{"formula": "Y2AlSe", "sg": "Cmcm", "xc": "ML-r²SCAN+rVV10", "elastic stiffness constant C13 [GPa]": 55}
{"formula": "Nb4Se3S3", "sg": "P4/mbm", "xc": "ML-r²SCAN+rVV10", "elastic stiffness constant C13 [GPa]": 35}
{"formula": "Ir(AsO4)F", "sg": "Pnma", "xc": "ML-r²SCAN", "elastic stiffness constant C13 [GPa]": 46}
{"formula": "BeV8Ga2Ge3N4", "sg": "P2/m", "xc": "ML-r²SCAN", "elastic stiffness constant C13 [GPa]": 88}
{"formula": "FCu2Zn3", "sg": "P4/mmm", "xc": "ML-r²SCAN", "elastic stiffness constant C13 [GPa]": 105}
{"formula": "Te3Ir2In3", "sg": "P-62m", "xc": "ML-r²SCAN", "elastic stiffness constant C13 [GPa]": 52}
{"formula": "Nb5Ru4B", "sg": "Cmcm", "xc": "ML-r²SCAN", "elastic stiffness constant C13 [GPa]": 193}
{"formula": "Ca2HfNb3NiAs4N3", "sg": "R-3m", "xc": "ML-r²SCAN", "elastic stiffness constant C13 [GPa]": 71}
{"formula": "Fe7Al3", "sg": "R-3m", "xc": "ML-r²SCAN", "elastic stiffness constant C13 [GPa]": 58}
{"formula": "LaPd4P3", "sg": "P4/mmm", "xc": "ML-r²SCAN", "elastic stiffness constant C13 [GPa]": 116}
{"formula": "LiCa2BiTi4O12", "sg": "P4_2mc", "xc": "ML-r²SCAN", "elastic stiffness constant C13 [GPa]": 94}
{"formula": "Gd4ZrNpMnO11", "sg": "C2", "xc": "ML-r²SCAN", "elastic stiffness constant C13 [GPa]": 107}